Machine-learning estimates, not calculations

Within ML-predicted r2SCAN+rVV10, a film of Pt2Si (100) on TiB (101) is found to have a work per unit area to separate the interface into two free surfaces of 4.5 J m⁻².
Be (0001) in contact with TaN-ended ε-TaN-type TaN (0001) was studied in ML-predicted r2SCAN+rVV10 (remark: this method has passed no lab check, and failed one on pairs that react), where its reversible work per unit area to separate the interface into two free surfaces equals 1.88 J m⁻².